Properties predicted by machine learning for possibly hypothetical materials.

[ML-r2SCAN+rVV10] KLaSiS4 (space group P21, #4), at 300 K: median heat-carrier MFP = 13 nm
[ML-r²SCAN] Ca6Mg3Ge3Pb2S16 (space group P21, #4), at 300 K: median heat-carrier MFP = 14 nm
[ML-r²SCAN] BeGa2GeAs4 (space group I-42m, #121), at 300 K: median heat-carrier MFP = 288 nm
[ML-r2SCAN+rVV10] CeZr2Ag12Te12 (space group I-42m, #121), at 300 K: median heat-carrier MFP = 31 nm
[ML-r2SCAN+rVV10] Zn4SSe3 (space group R3m), at 300 K: median heat-carrier MFP = 185 nm
[ML-r2SCAN+U] SrNi(LaO4)2 (space group P-3, #147), at 300 K: median heat-carrier MFP = 7 nm
[ML-r2SCAN+U] NiTeGeO6 (space group P-31c, #163), at 300 K: median heat-carrier MFP = 58 nm
[ML-r2SCAN+rVV10] AgHg2InS4 (space group P4/nmm, #129), at 300 K: median heat-carrier MFP = 2.5 nm
[ML-r2SCAN+U] La2ZnMnO6 (space group R3, #146), at 300 K: median heat-carrier MFP = 10 nm
[ML-r²SCAN] inverse spinel CoGa2O4 (space group Imma, #74), at 300 K: median heat-carrier MFP = 192 nm
[ML-r2SCAN+rVV10] BeSiP2 (space group P-4m2, #115), at 300 K: median heat-carrier MFP = 346 nm
[ML-r²SCAN] NaTmO2 (space group C2/c, #15), at 300 K: median heat-carrier MFP = 53 nm
[ML-r2SCAN+U] Gd2TiPt2Pb2O10 (space group R-3m, #166), at 300 K: median heat-carrier MFP = 10 nm
[ML-r²SCAN] Ba2RaLi8Ag4P6 (space group P1, #1), at 300 K: median heat-carrier MFP = 23 nm
[ML-r²SCAN] La2MgPtO6 (space group P21/c, #14), at 300 K: median heat-carrier MFP = 58 nm
[ML-r²SCAN] Sr2ScRbO6 (space group Fm-3m, #225), at 300 K: median heat-carrier MFP = 5 nm